Surrogate-model predictions

surrogate r2SCAN predicts that interstitial Ni (Ni_i) diffusion in MoS2 (molybdenum disulphide) in P63/mmc (bulk 2H, singly positive) has a migration barrier of 0.74 eV.
surrogate r2SCAN predicts that interstitial Cu (Cu_i) diffusion in BN (boron nitride) in P63/mmc (hexagonal, singly negative) has a migration barrier of 0.12 eV.
ML-predicted r2SCAN predicts that migration of the Cu_Sc–V_Sc pair in Sc2O3 (scandia) in Ia-3 (bixbyite, net charge -5) has a migration barrier of 2.1 eV.
ML-estimated r2SCAN gives migration of the Ni_In–V_In pair in In2O3 (indium(III) oxide) in Ia-3 (bixbyite, triply negative) a migration barrier of 1.89 eV.
ML-estimated HSE06 gives interstitial vanadium diffusion in InGaZnO4 (IGZO) in P2/m (ordered crystalline, singly positive) a migration barrier of 0.87 eV.
ML-estimated r2SCAN predicts that migration of the Ge_Be–V_Be pair in BeO (beryllia) in P63mc (wurtzite, net charge 0) has a migration barrier of 2.27 eV.
surrogate r2SCAN gives migration of the W_Zn–V_Zn pair in ZnS (zinc sulphide) in F-43m (zinc-blende, doubly positive) a migration barrier of 2.04 eV.
ML-predicted r2SCAN predicts that Ca migration by the interstitial mechanism in ZrO2 in P42/nmc (tetragonal, charge +2) has a migration barrier of 1.96 eV.